Surrogate-model predictions

Calculations on Fm-3m Cu(100) on C2/m TaAs2(20-1) with estimated r2SCAN+rVV10 yield a work of separation of 2.45 J/m². With estimated r2SCAN+rVV10, we obtain for the O-terminated PtCoO2(01−11)–Rh(001) interface (remark: this method has passed no lab check, and failed one on pairs that react) a work of separation of 2.83 J/m². Calculations on half-Heusler YPtSb(110) deposited on rhombohedral NaErS2(10-14) with estimated r2SCAN+rVV10 yield a work of separation of 0.88 J/m². With estimated r2SCAN+rVV10, we obtain for rhombohedral Bi(0001) deposited on rhombohedral CaSnF6(01-12) (remark: this method failed a lab check: work of separation) a work of separation of 0.3 J/m². Calculations on P4mm BaTiO3(110) on R-3m Ba3As2O8(01-12) with estimated r2SCAN+rVV10 yield a work of separation of 1.24 J/m².